compound; symmetry; theory; unscreened plasma energy of free electrons [eV]
Cd3CaCu8; I2_13; ML-DFT-r2SCAN; 4.94